Output of a DFT surrogate for known or invented materials:

We ran ML-r²SCAN on amorphous SiO2/HfO2 with a mixed-oxide dipole layer (75% Li, 25% Te) (remark: a learned potential made the glass; this method failed a lab check; the HfO2 is largely crystalline) and found that its threshold shift is -0.940 V.

We ran ML-r²SCAN with HSE06 band edges on Li substituting for Sr (Li(Sr)) in SrZr(PO4)2 (P-1) (remark: further charges may be stable) and found that its transition level above valence band (0/-1) is 1.63 eV.